None of the values below was calculated or measured; each is a machine-learned estimate of what the named method would yield. Some random noise has been added.

Property: relaxed separation energy per unit area; system: Ti-ended Ti2GaC(0001) (211 MAX structure) covered first with 12.3 F atoms per square nanometre and then with Mg(0001) (remark: this method has passed no lab check, and failed one on pairs that react); surrogate r2SCAN+rVV10 value: 0.7 J/m².
Going by surrogate r2SCAN+rVV10, the relaxed separation energy per unit area for the Sb(0001)/FeB-type TiSi(210) interface with 8.2 Cr atoms per square nanometre (remark: this method has passed no lab check, and failed one on pairs that react) should be about 2.2 J/m².
Going by surrogate r2SCAN, the relaxed adhesion energy (work per area to split the interface, minimized over which surface keeps the impurity) for OsO2(101) (rutile structure) covered first with an amount of N equivalent to 0.62 ML and then with Ag(111) (remark: not checked against measurements) should be 0.2 J/m2.
When Pb(111)/Si-ended caesium chloride-type RuSi(111) with O impurities at 1.4e15 cm⁻² between film and substrate (remark: this method has passed no lab check, and failed one on pairs that react) is treated with surrogate r2SCAN+rVV10, the relaxed work of adhesion is 0.9 J/m².
